Neural-network predictions (not calculations):

With ML-r²SCAN+rVV10, we obtain for the (100) surface of Ga2ZrF6 [C2/m] an ionization energy of 5.9 eV.